Surrogate-model predictions

Formula & Symmetry & Case & Theory & Energy gain upon Au_C(-2) + Sb_C(+1) → Au_C–Sb_C(-1) [eV] \\
\hline
4H-SiC & P63mc & Au substituting for C paired with Sb substituting for C & ML-estimated HSE06 & 0.97 \\